ML-r²SCAN+rVV10 with HSE06 band edges predicts that I on N's site in HfNI [R-3m] (in the growth that favours it most) (remark: further charges may be stable) has a midgap formation energy of 3.75 eV.
ML-r²SCAN with HSE06 band edges predicts that interstitial ruthenium in TiRuO₄ [P2/c, no. 13] (under the most favorable growth conditions for the defect) (remark: further charges may be stable) has a midgap formation energy of 2.92 eV.
ML-r²SCAN+rVV10 with HSE06 band edges predicts that a missing selenium atom in ordered Nd₂Te₀.₅Se₂.₅ [P2₁/m, no. 11] (under the most favorable growth conditions for the defect) (remark: further charges may be stable) has a midgap formation energy of -0.40 eV.
an ML model of the study of a defect (r²SCAN+rVV10, against HSE06's band edges) predicts that a hydrogen interstitial defect in PdSr₃As₂ [Pnma, no. 62] (remark: further charges may be stable) has a defect formation energy E_f (EF at midgap, most favorable chemical potentials) of 0.54 eV.
ML-r²SCAN+rVV10 with HSE06 band edges predicts that a missing selenium atom in Ga₄HgP₄Se [R3m, no. 160] (under the most favorable growth conditions for the defect) (remark: further charges may be stable) has a midgap formation energy of 0.51 eV.
ML-r²SCAN with HSE06 band edges gives substitutional nitrogen on the oxygen site in Nb₂Ba₄TeO₁₂ [R3m, no. 160] (under the most favorable growth conditions for the defect) (remark: further charges may be stable) a midgap formation energy of 4.01 eV.
ML-r²SCAN with HSE06 band edges predicts that a hydrogen interstitial defect in orthorhombic In₂Ba₂O₅ (under the most favorable growth conditions for the defect) (remark: further charges may be stable) has a midgap formation energy of 0.21 eV.
ML-r²SCAN with HSE06 band edges gives substitutional silicon on the nitrogen site in ordered Sc₀.₁₂₅Al₀.₈₇₅N [Cm, no. 8] (under the most favorable growth conditions for the defect) (remark: further charges may be stable) a midgap formation energy of 4.67 eV.
ML-r²SCAN with HSE06 band edges gives As on Si's site in CsBiSiO4 [P21/m] (in the growth that favours it most) (remark: further charges may be stable) a midgap formation energy of 0.23 eV.
ML-r²SCAN+rVV10 with HSE06 band edges gives substitutional iodine on the tellurium site in ordered CdTe₀.₅Se₀.₅ [P-4m2, no. 115] (under the most favorable growth conditions for the defect) (remark: further charges may be stable) a midgap formation energy of -0.18 eV.
ML-r²SCAN with HSE06 band edges gives Zr on Ag's site in AgAlSeS [Cc] (in the growth that favours it most) (remark: further charges may be stable) a midgap formation energy of 2.89 eV.
ML-r²SCAN+rVV10 with HSE06 band edges gives substitutional sulfur on the selenium site in HfY₂CaSe₆ [Imma, no. 74] (under the most favorable growth conditions for the defect) (remark: further charges may be stable) a midgap formation energy of 0.23 eV.
ML-r²SCAN with HSE06 band edges gives antisite tungsten on the arsenic sublattice in W₂Si₃As₃S₄ [P-3, no. 147] (under the most favorable growth conditions for the defect) (remark: further charges may be stable) a midgap formation energy of 4.38 eV.
an ML model of the study of a defect (r²SCAN+rVV10, against HSE06's band edges) predicts that a hydrogen interstitial defect in MgAg₂GeSe₄ [I-42m, no. 121] (remark: further charges may be stable) has a defect formation energy E_f (EF at midgap, most favorable chemical potentials) of 1.41 eV.
ML-r²SCAN with HSE06 band edges predicts that a missing aluminum atom in NbAlO₄ [C2/m, no. 12] (under the most favorable growth conditions for the defect) (remark: further charges may be stable) has a midgap formation energy of 4.39 eV.
ML-r²SCAN with HSE06 band edges gives substitutional bromine on the sulfur site in Sc₂CaS₄ [Pnma, no. 62] (under the most favorable growth conditions for the defect) (remark: further charges may be stable) a midgap formation energy of -0.18 eV.
ML-r²SCAN+rVV10 with HSE06 band edges predicts that interstitial barium in PdBaN₂ [Cmcm, no. 63] (under the most favorable growth conditions for the defect) (remark: further charges may be stable) has a midgap formation energy of 4.06 eV.
ML-r²SCAN with HSE06 band edges gives a missing cadmium atom in Al₂CdTe₄ [I-4, no. 82] (under the most favorable growth conditions for the defect) (remark: further charges may be stable) a midgap formation energy of 0.51 eV.
ML-r²SCAN with HSE06 band edges predicts that O on As's site in ZnGaAsS [R3m] (in the growth that favours it most) (remark: further charges may be stable) has a midgap formation energy of 1.85 eV.
ML-r²SCAN with HSE06 band edges predicts that substitutional oxygen on the phosphorus site in MgP₂ [P4₃2₁2, no. 96] (under the most favorable growth conditions for the defect) (remark: further charges may be stable) has a midgap formation energy of 2.98 eV.
ML-r²SCAN+rVV10 with HSE06 band edges predicts that substitutional beryllium on the aluminum site in Al₂MgSe₄ [R-3m, no. 166] (under the most favorable growth conditions for the defect) (remark: further charges may be stable) has a midgap formation energy of -0.02 eV.
ML-r²SCAN+rVV10 with HSE06 band edges gives interstitial S in BiYS3 [P21/m] (in the growth that favours it most) (remark: further charges may be stable) a midgap formation energy of 0.95 eV.
ML-r²SCAN with HSE06 band edges gives As on O's site in Bi6TeO12 [R-3] (in the growth that favours it most) (remark: further charges may be stable) a midgap formation energy of 5.29 eV.
ML-r²SCAN with HSE06 band edges gives substitutional fluorine on the selenium site in AlAgSe₂ [I-42d, no. 122] (under the most favorable growth conditions for the defect) (remark: further charges may be stable) a midgap formation energy of 1.81 eV.